Surrogate-model predictions

When MgGeAs2(100) (I-42d) covered by HfIr3(110) (Pm-3m) is calculated with surrogate r2SCAN+rVV10 (remark: this method failed a lab check: work of separation), the work of separation is 3.37 J/m².
When Ag2BaSnSe4(010) (I222) covered by IrF3(0001) (R-3c) is calculated with surrogate r2SCAN+rVV10, the work of separation is 1 J/m².